N on P's site in BeSiAsP in I212121 (in the growth that favours it most) was studied in ML-r2SCAN with HSE06 band edges (remark: further charges may be stable), where its formation energy (E_F = E_g/2) equals 2.19 eV.
Within ML-r2SCAN+rVV10 with HSE06 band edges, a missing Se atom in ordered Mg0.2Hg0.4Cd0.4Se in I-4m2 (growth conditions most conducive to defect formation) (remark: further charges may be stable) is found to have a formation energy (E_F = E_g/2) of 0.99 eV.
A Br interstitial in barium zirconate in I4/mcm (growth conditions most conducive to defect formation) was studied in ML-r2SCAN with HSE06 band edges (remark: further charges may be stable), where its formation energy (E_F = E_g/2) equals 5.89 eV.
Substitutional N on the Te site in digallium pentatelluride in Cmc21 (growth conditions most conducive to defect formation) was studied in ML-r2SCAN+rVV10 with HSE06 band edges (remark: further charges may be stable), where its formation energy (E_F = E_g/2) equals 2.22 eV.
Within an ML model of the study of a defect (r2SCAN, against HSE06's band edges), substitutional Ni on the In site in ordered In0.5Al0.5N in Pmc21 (remark: further charges may be stable) is found to have a defect formation energy for a midgap Fermi level, minimized over the allowed atomic chemical potentials of 2.60 eV.
Within ML-r2SCAN with HSE06 band edges, substitutional Cl on the O site in tantalum pentoxide in C2/c (growth conditions most conducive to defect formation) (remark: further charges may be stable) is found to have a formation energy (E_F = E_g/2) of 0.00 eV.
Within ML-r2SCAN with HSE06 band edges, Ga on the Ca site in calcium thiogallate in Fddd (growth conditions most conducive to defect formation) (remark: further charges may be stable) is found to have a formation energy (E_F = E_g/2) of 1.33 eV.
Within an ML model of the study of a defect (r2SCAN, against HSE06's band edges), substitutional Nb on the Hf site in Hf2(CN2)N2 in P-3m1 (remark: further charges may be stable) is found to have a defect formation energy for a midgap Fermi level, minimized over the allowed atomic chemical potentials of 0.84 eV.
Within ML-r2SCAN with HSE06 band edges, O vacancy in Sc2MoO6 in P42/mnm (in the growth that favours it most) (remark: further charges may be stable) is found to have a formation energy (E_F = E_g/2) of -0.38 eV.
Within ML-r2SCAN with HSE06 band edges, Pd on Sb's site in RbSbBrF3 in P-1 (in the growth that favours it most) (remark: further charges may be stable) is found to have a formation energy (E_F = E_g/2) of 1.15 eV.
A H interstitial in BeCN2 in I-4m2 was studied in an ML model of the study of a defect (r2SCAN, against HSE06's band edges) (remark: further charges may be stable), where its defect formation energy for a midgap Fermi level, minimized over the allowed atomic chemical potentials equals 1.94 eV.
Substitutional Mg on the Sn site in stannite CZTS (growth conditions most conducive to defect formation) was studied in ML-r2SCAN with HSE06 band edges (remark: further charges may be stable), where its formation energy (E_F = E_g/2) equals 1.58 eV.
Substitutional C on the N site in aluminum nitride in P63mc (growth conditions most conducive to defect formation) was studied in ML-r2SCAN with HSE06 band edges (remark: further charges may be stable), where its formation energy (E_F = E_g/2) equals 1.35 eV.
Within ML-r2SCAN with HSE06 band edges, a W interstitial in mercury tungsten sulfide (HgWS2) in P-6m2 (growth conditions most conducive to defect formation) (remark: further charges may be stable) is found to have a formation energy (E_F = E_g/2) of 4.58 eV.
Within ML-r2SCAN with HSE06 band edges, substitutional Mn on the Ca site in Sr-Ca-Sn compound SrCaSn in Pnma (growth conditions most conducive to defect formation) (remark: further charges may be stable) is found to have a formation energy (E_F = E_g/2) of 0.53 eV.
A missing Ba atom in ordered Ba2Ta0.5Nb0.5RhO6 in Fm-3m (growth conditions most conducive to defect formation) was studied in ML-r2SCAN with HSE06 band edges (remark: further charges may be stable), where its formation energy (E_F = E_g/2) equals 0.69 eV.